Machine-learning estimates for real and hypothetical materials (not first-principles results).

compound	space group	case	theory	surface energy γ [J/m2]
KTlRe2O8	Pmn21	(210) surface	ML-r²SCAN	0.16